Output of a DFT surrogate for known or invented materials (not first-principles results):

crystal & space group & system & functional & remark & result \\
\hline
SiNi3Ag3Se7S3 & P4mm & - & ML-r²SCAN & - & d ln M/d ln V 1.1 \\
F₆MgRb₄ & R-3c & - & ML-r²SCAN shifted to the HSE06 gap & - & absorption threshold for vertical transitions at α = 10 μm⁻¹ 9.1 eV \\
CrN₄Sr₄ & Pnma & for T = 300 K & ML-r²SCAN & - & phonon frequency at which cumulative κ_lat reaches 90% of the total 131 cm^-1 \\
BCo₆Fe₄Mn & Immm & - & ML-r²SCAN & - & max. atomic moment 3.4 Bohr magnetons \\
Cu(111) on top of Li₂CN₂(101) & - & - & ML-r²SCAN+rVV10 & - & minimum atom–atom distance between film and substrate 2.2 Å \\
Ir₄SbSn & F-43m & - & ML-r²SCAN & - & DFT+SOC formation energy 0.0 eV/atom \\
N₆PdZr₂ & P-3m1 & - & ML-r²SCAN & - & Fermi velocity vF (rms) 3.8 ×10⁵ m/s \\
InTaO3 & C2/m & - & ML-r²SCAN & - & hole density-of-states effective mass 3.1 m_e \\
Bi₂InN₃ & Cc & for T = 300 K & ML-r²SCAN & - & lattice thermal conductivity along the c axis 4 W/(m K) \\
CoGe₂IrSc₄ & P-4m2 & - & ML-r²SCAN & - & predicted Eg^SOC 0.0 eV \\
Y8ZnCu2Ag6Ge3 & Pmm2 & - & ML-r²SCAN & - & average interband dielectric loss factor ε″ over the 800–2500 nm band 32 \\
Na₂O(110)/Dy₂O₃(110) interface & - & - & ML-r²SCAN+rVV10 with HSE06 band edges & 4f levels left out & conduction band discontinuity ΔEc (positive if higher in the film) -1.3 eV \\
BCa₈N₄ & F-43m & - & ML-r²SCAN & - & cohesive energy of the solid 4.0 eV/atom \\
Ni4AuS8 & F-43m & - & ML-r²SCAN+rVV10 & probably metallic, and in good metals electrons carry most of the heat & amorphous limit of the lattice thermal conductivity 0.79 W/(m K) \\
Sr3Rh2Al4 & C2/m & - & ML-r²SCAN & - & λ × ρ0 24 ×10⁻¹⁶ Ω m² \\
Ca3GePb2Se2S4 & Pmc21 & - & ML-r²SCAN+rVV10 and r²SCAN & - & single-crystal elastic constant C44 25 GPa \\
As₁₂Cd₁₅P₈ & P2₁ & - & ML-r²SCAN+rVV10 and r²SCAN & - & highest shear-mode piezoelectric charge coefficient 5 pC/N \\
NH4AsO2 & P21/c & (001) surface & ML-r²SCAN+rVV10 & - & occupied surface-state energy relative to the VBM 0.20 eV \\
ZnCeN2 & P63mc & - & ML-r²SCAN shifted to the HSE06 gap & - & absorption threshold for vertical transitions at α = 1 μm⁻¹ 2.6 eV \\
AlLa₁₆P₃Rh₄Ru₈ & P2/m & - & ML-r²SCAN+rVV10 & - & lowest plasmon frequency 12 eV \\
FO₃PuTl & P2₁/m & - & ML-r²SCAN + spin-orbit coupling & - & r2SCAN-calculated gap including spin-orbit effects 1.1 eV \\
As₆K₅P₄SrTaZn₉ & Cc & - & ML-r²SCAN+rVV10 & - & predicted Eg^SOC 0.8 eV \\
AuBiZn₂ & P4/nmm & - & ML-r²SCAN+rVV10 & - & energy width ΔE of the hyperbolic window 0.00 eV \\
Ca6V3Ni3Sn12Ir8 & Pn-3 & - & ML-r²SCAN & - & unscreened intraband plasma energy 2.2 eV \\